We used a machine-learned model to estimate what the named method would give for every value below; these are not calculations or measurements. Some random noise has been added.

For the Ca-on-In substitution directly beside an interstitial Pd atom in InP, the ML-estimated HSE06 binding energy (separated minus paired, all defects neutral) is about 1.5 eV.
In the case of the nearest-neighbour configuration of a vacancy on the As sublattice and the Ti interstitial in zinc-blende BAs (remark: all defects neutral), the defect-pair binding energy from ML-estimated HSE06 is 4.3 eV.
Entry for Y occupying one Ti site with F at an interstitial site as its nearest neighbour in anatase TiO2: ML-estimated HSE06 binding energy (energy released when two neutral defects form a neutral pair) = about 1.3 eV.
ML-estimated HSE06 | one Si atom in place of a host Be atom directly beside one La atom in place of a host Be atom in BeO (P63mc) | binding energy (separated minus paired, all defects neutral) | -0.2 eV
For the neutral binding energy (referenced to the two isolated neutral defects, positive if pairing is favoured) for interstitial H paired with the Ni_i defect at nearest-neighbour distance in zinc-blende AlAs, the ML-estimated HSE06 value is 1.7 eV.
In the case of a complex of a single N vacancy and substitutional Au on the Si site at nearest-neighbour separation in Si3N4 (P63/m), the neutral binding energy (referenced to the two isolated neutral defects, positive if pairing is favoured) from ML-estimated HSE06 is 6.7 eV.
The ML-estimated HSE06 prediction for the defect binding energy (pair and separate parts all uncharged, positive means bound) of a single B adatom and a single Na atom replacing W in adjacent positions in the monolayer WS2 lattice is about 3.1 eV.
Method: ML-estimated HSE06; property: neutral-pair binding energy (positive when the pair is more stable than its separate neutral parts); structure: the 1NN complex of Pt at an interstitial site with substitutional Cd on the Ga site in GaSb (F-43m); value: 0.9 eV.
System: Mn at a site normally held by Ga and the Pt-on-Ga substitution on neighbouring sites in GaAs; functional: ML-estimated HSE06; binding energy (neutral pair relative to its separate neutral parts, positive if bound): 0.2 eV.
Evaluating the neutral binding energy (referenced to the two isolated neutral defects, positive if pairing is favoured) for a vacancy left by a missing Si atom immediately neighbouring substitutional Ag on the Si site in α-quartz SiO2 with ML-estimated HSE06 gives about 2.8 eV.
